Estimated by a model fitted to DFT

Compound	System	Functional	Defect-pair binding energy for La_Si(+1) + Sb_C(+1) → La_Si–Sb_C(+2) [eV]
4H-SiC	nearest-neighbour pair of one Sb atom in place of a host C atom and a single La atom replacing Si	ML-estimated HSE06	0.79